At the ML-r2SCAN level, Ag<sub>4</sub>Al<sub>2</sub>CaMg(10-11) surface in R-3m shows an adsorption energy of H by r2SCAN of -0.28 eV.
According to ML-RPBE, B<sub>3</sub>Nb(112) surface in I4/mmm has an adsorption energy of H by RPBE of -0.44 eV.
At the ML model of the study of adsorption in HSE06+D4 (starting from r²SCAN's structures) level, CsCuO<sub>2</sub>Rb<sub>4</sub>Se(115) surface in P4/mmm shows an adsorption energy of H by HSE06+D4 of -0.55 eV.
According to an ML model of the study of adsorption in HSE06+D4 (starting from r²SCAN's structures), AgRh<sub>2</sub>Sr<sub>6</sub>(0001) surface in P-31m has an adsorption energy of H by HSE06+D4 of -0.73 eV.
At the ML model of the study of adsorption in HSE06+D4 (starting from r²SCAN's structures) level, InPdSm(11-21) surface in P-62m shows an adsorption energy of S by HSE06+D4 of -2.54 eV.
At the ML-r2SCAN level, AlCY<sub>2</sub>(20-21) surface in P6<sub>3</sub>/mmc shows an adsorption energy of S by r2SCAN of -3.52 eV.
According to an ML model of the study of adsorption in HSE06+D4 (starting from r²SCAN's structures), Pd<sub>6</sub>Pr<sub>3</sub>Sb<sub>5</sub>(001) surface in Pmmn has an adsorption energy of HCOO by HSE06+D4 of -2.63 eV.
According to ML-r2SCAN, GaIr(321) surface in Pm-3m has an adsorption energy of H by r2SCAN of -0.56 eV.
At the ML model of the study of adsorption in HSE06+D4 (starting from r²SCAN's structures) level, Co<sub>4</sub>Ge<sub>3</sub>S<sub>5</sub>(100) surface in Pc shows an adsorption energy of H by HSE06+D4 of -0.48 eV.
At the ML-r2SCAN level, the (120) surface of Sc5Ge4 in Cmce shows an adsorption energy of HCOO by r2SCAN of -3.88 eV.
At the ML-RPBE level, GePbS(111) surface in P4/nmm shows an adsorption energy of H by RPBE of 0.33 eV.
At the ML-r2SCAN level, AlCo<sub>2</sub>Sb<sub>2</sub>(103) surface in I4/mmm shows an adsorption energy of Cl by r2SCAN of -1.37 eV.
At the ML model of the study of adsorption in HSE06+D4 (starting from r²SCAN's structures) level, B<sub>3</sub>Mo<sub>3</sub>Ru(130) surface in Cmcm shows an adsorption energy of CO by HSE06+D4 of -2.38 eV.
According to ML-RPBE, the (10-10) surface of Zr5MnSb3 in P63/mcm has an adsorption energy of C by RPBE of 1.73 eV.
At the ML-RPBE level, ordered Ti<sub>3</sub>Ga<sub>0.5</sub>Al<sub>0.5</sub>(0001) surface in P-6m2 shows an adsorption energy of O by RPBE of -3.27 eV.
At the ML model of the study of adsorption in HSE06 (starting from r²SCAN's structures) level, the (001) surface of Co2Al3 in I4/mmm shows an adsorption energy of H by HSE06 of -0.43 eV.